Learned estimates of DFT results for known or invented materials

We ran ML-r²SCAN on Al2O3 with a crystalline Au3Nb overlayer, with 2 O/nm² at the interface (remark: a learned potential made the glass) and found that its rigid work of separation is 2.0 J m⁻².

When a stack with a mixed oxide of niobium (75%) and promethium (25%) between amorphous SiO2 and amorphous HfO2 is calculated with ML-r²SCAN (remark: a learned potential made the glass; this method failed a lab check; the HfO2 is largely crystalline), the change in threshold voltage is -0.23 V.

When substitutional aluminum on the magnesium site in tetragonal H4 K2 Mg1 (space group I4/mmm) is calculated with ML-r2SCAN with HSE06 band edges (remark: further charges may be stable), the (1+/0) CTL above the VBM is 3.9 eV.

When orthorhombic Al8 Ho2 Ni1 (space group Pmma) is calculated with ML-r²SCAN, the ħω_p is 3.8 eV.

We ran ML-r²SCAN on Lu2PdO4 (space group Pbca) (at 300 K) and found that its lattice thermal conductivity κ_pure of isotopically pure material is 8 W/m-K.

We ran ML-r2SCAN+rVV10 with HSE06 band edges on single-layer ZrSe3 on a TiN(110) electrode (remark: this method failed a lab check) and found that its Schottky barrier height for electrons is 0.3 eV.

When a dilute Al dopant in body-centered cubic molybdenum is calculated with ML-r²SCAN, the heat of solution with respect to the pure elemental solute is -0.7 eV.

We ran ML-r2SCANh on orthorhombic Al1 Hg2 Li1 S4 (space group Pmn21) and found that its εs is 12.

We ran ML-r²SCAN on SrHfGeO5 (space group C2/c) and found that its mh* is 2.3 m₀.

We ran ML-r²SCAN on trigonal Mo9 Ti2 Zn1 (space group P-3m1) and found that its incompressibility is 224 GPa.

We ran ML-GW (G0W0@r2SCAN) on monoclinic Hg3 S1 Te2 (space group Cc) and found that its predicted bandgap is 0.1 eV.

When rhombohedral As3 Ge4 O12 (space group R3c) is calculated with ML-HSE, the predicted bandgap is 3.9 eV.